Estimated by a model fitted to DFT

Q: What does ML-predicted r2SCAN+rVV10 give for RuAl(110) on TiO2-ended BaTiO3(001) (cubic perovskite structure) (remark: this method failed a lab check: a work of adhesion's change between two substrates)?
A: The ideal work of separation (W_sep) is 2 J m⁻².

Task: estimate the ML-predicted r2SCAN+rVV10 result for I4/mmm In(101) on Pm-3m NbRh3(100).
Answer: separation work 3.5 J m⁻²

Q: What does ML-predicted r2SCAN+rVV10 give for L12 NbRh3(111)/cubic LaH2(111)?
A: The separation work is 2.8 J m⁻².

Task: estimate the ML-predicted r2SCAN+rVV10 result for antifluorite Ir2P(110)/rhombohedral NaTmS2(0001) (remark: this method failed a lab check: work of separation).
Answer: separation work 0.5 J m⁻²

Q: What does ML-predicted r2SCAN+rVV10 give for face-centered cubic Rh(110)/rhombohedral Sr2NI(10-14) (remark: this method failed a lab check: work of separation)?
A: The separation work is 1.7 J m⁻².

Q: What does ML-predicted r2SCAN+rVV10 give for rhombohedral RbLuSe2(10-14)/rhombohedral CaGa2As2(10-14)?
A: The separation work is 0.9 J m⁻².

Task: estimate the ML-predicted r2SCAN+rVV10 result for the Al-ended AlB2(0001)–Pd(001) interface (remark: this method has passed no lab check, and failed one on pairs that react).
Answer: ideal work of separation (W_sep) 5.4 J m⁻²

Q: What does ML-predicted r2SCAN+rVV10 give for orthorhombic YGe3(021)/body-centered cubic Mo(110)?
A: The separation work is 3.5 J m⁻².